# Predictions of a model fitted to DFT for materials that may not exist (not first-principles results)

## In0.4375Al0.5625As0.5625Sb0.4375/In0.8125Ga0.1875As0.5Sb0.5 heterostructure, strained to InP (110)
ML-HSE06+SOC results
remark: this method failed a lab check
VBO (In0.4375Al0.5625As0.5625Sb0.4375 − In0.8125Ga0.1875As0.5Sb0.5): -0.45 eV